Estimated by a model fitted to DFT

Within ML-estimated r²SCAN+rVV10, LiCl(100) on V$_{2}$O$_{5}$(001) is found to have an interfacial work of separation of 0.23 J m-2.
P6/mmm YGa2(0001) on Fd-3m LiGa(110) was studied in ML-estimated r²SCAN+rVV10, where its interfacial work of separation equals 1.82 J m-2.
Fm-3m PbSe(100) on Ima2 Ba2In2O5(100) was studied in ML-estimated r²SCAN+rVV10, where its interfacial work of separation equals 1.15 J m-2.
Nb(110) on W2B(101) (CuAl2 structure) was studied in ML-estimated r²SCAN+rVV10 (remark: this method has passed no lab check, and failed one on pairs that react), where its interfacial work of separation equals 5.41 J m-2.